ZrTi2Si in P42/n; ML-r2SCAN; plasma frequency 1.8 eV
Ti2Pd6Pt in C2/m; ML-r2SCAN; plasma frequency 3.2 eV
Ag5In4 in Cmme, no. 67; ML-r²SCAN, from the Fermi surface; directionally averaged Drude plasma energy 6.5 eV
La15GaRh6Au4S5 in R-3m, no. 166; ML-r2SCAN; plasma frequency 2.2 eV
Zr6TlGaAg5Au in Pm-3, no. 200; ML-r2SCAN; plasma frequency 2.4 eV
Mn4Pt2Ge3C3 in C2/c, no. 15; ML-r2SCAN; plasma frequency 2.2 eV
Ta2CoNiRh2Zn2 in P-4m2, no. 115; ML-r2SCAN; plasma frequency 3.4 eV
Ni2Fe6Au in R-3m, no. 166; ML-r2SCAN; plasma frequency 5.8 eV
Sc3Ni2Pt in P4/mmm, no. 123; ML-r2SCAN; plasma frequency 6.1 eV
La5Sn2Bi2 in Cmce; ML-r²SCAN+rVV10; plasma frequency 1.4 eV
CrFe2Ir9 in P4/mmm, no. 123; ML-r2SCAN; plasma frequency 4.5 eV
ScSnBi in Cmcm, no. 63; ML-r²SCAN+rVV10; plasma frequency 4.7 eV
Y6BiSb5 in C2/m, no. 12; ML-r²SCAN+rVV10; plasma frequency 2.1 eV
TiRe4Si in Cmmm, no. 65; ML-r2SCAN; plasma frequency 3.5 eV
Ca3Co3In8 in C2/m, no. 12; ML-r2SCAN; plasma frequency 2.4 eV
Mg4PdGa3 in P4/mmm, no. 123; ML-r2SCAN; plasma frequency 8.0 eV